Properties predicted by machine learning (not simulated directly).

At the ML-DFT-r2SCAN level, RuVLaGe<sub>2</sub> (space group P-4m2) shows a ΔE<sub>f</sub> of -0.64 eV per atom. According to ML-r2SCAN+rVV10, Y<sub>10</sub>Sb<sub>3</sub>S<sub>3</sub> (space group P-62m) has a ΔE<sub>f</sub> of -1.37 eV per atom.